Every entry in this file is a machine-learned estimate of what the listed functional would return, not a calculated or measured result. Some random noise has been added.

If ML-predicted r²SCAN is used for one Zr atom in an interstitial position at the Ge(111) face beneath a layer of Yb (fcc) (remark: an idealized interface), the resulting interfacial segregation energy (energy at the preferred interface site, taking the semiconductor interior as zero) is about -1.3 eV.
Turning to an extra Pd atom between lattice sites at an interface site in the Ti$_3$Sb/SiGe(001) stack (remark: an idealized interface), the ML-predicted r²SCAN interfacial segregation energy (energy at the preferred interface site, taking the semiconductor interior as zero) amounts to -1.64 eV.
In the case of a single Sc interstitial where ErAs (rock salt) meets Ge(110) (remark: an idealized interface), the segregation energy from ML-predicted r²SCAN is -0.8 eV.
When the H_i defect placed at the Eu-on-Si(001) interface (remark: an idealized interface) is treated with ML-predicted r²SCAN, the energy of segregation (dopant at the optimal interface site minus dopant in the semiconductor) is about -4.7 eV.
Q: What is the ML-predicted r²SCAN best-site segregation energy (interface minus semiconductor interior) for the Rh/SiGe(001) heterointerface hosting one Zn atom in an interstitial position (remark: an idealized interface)? A: -2.5 eV.
Evaluating the segregation energy per dopant atom for Sn occupying one Si site at the buried interface of Y (hcp)-covered Si(110) (remark: an idealized interface) with ML-predicted r²SCAN gives about -0.5 eV.
The ML-predicted r²SCAN functional places the interface segregation energy for the Al interstitial at the boundary between Si(001) and a film of CaGe (remark: an idealized interface) at about -1.4 eV.
In the case of an interface between BaGe$_6$ and Si(001) containing substitutional N on the Si site (remark: an idealized interface), the segregation energy (best interface site versus semiconductor bulk, negative values favour pile-up) from ML-predicted r²SCAN is -2.0 eV.
ML-predicted r²SCAN | Bi at a site normally held by Ge at the HfSn (relaxed from COD 2310242)/Ge(001) interface (remark: an idealized interface) | segregation energy (minimum dopant energy over interface sites minus its energy within the semiconductor) | about -1.2 eV
[ML-predicted r²SCAN] The segregation energy (best interface site versus semiconductor bulk, negative values favour pile-up) for the V$_4$As$_3$ (relaxed from COD 1527137)/Si(111) interface with one Al atom in an interstitial position (remark: an idealized interface) is about -1.85 eV.
ML-predicted r²SCAN puts the interface segregation energy (lowest-energy interface site minus semiconductor bulk site) for the Yb/SiGe(110) heterointerface hosting S at an interstitial site (remark: an idealized interface) at -5.4 eV.
